Properties predicted by machine learning for real and hypothetical materials (not calculations):

Compound	Symmetry	System	Method	Remark	Ionization potential (IP) [eV]
Zn(GeH3)CGa3	Pna21	(010) surface	ML-r2SCAN+rVV10	-	4.60
Be5Ge2Si3N10	P21	(10-1) surface	ML-r2SCAN	-	6.02
CrV2O7	P21, no. 4	(001) face	ML-r2SCAN+rVV10	-	8.02
Y2TiO5	Pnma, no. 62	(100) face	ML-r2SCAN	-	6.17
MgNi3S4	R-3m, no. 166	(01-15) face	ML-r2SCAN	-	5.26
Cs2K2CdAs2	R-3m, no. 166	(10-14) face	ML-r2SCAN	-	2.28
LaYW2N6	Pc, no. 7	(110) face	ML-r2SCAN	-	5.16
LiMg4As3	R3m	(02-21) surface	ML-r2SCAN	-	4.20
NaHoGeO4	P-3c1, no. 165	(0001) face	ML-r2SCAN	4f levels left out	5.22
Li2CdSiSe4	I-42m, no. 121	(101) face	ML-r2SCAN+rVV10	-	5.49
ZrP2Se6	R3, no. 146	(20-25) face	ML-r2SCAN	-	5.98
K3NbO4	I-43m, no. 217	(100) face	ML-r2SCAN+rVV10	-	4.24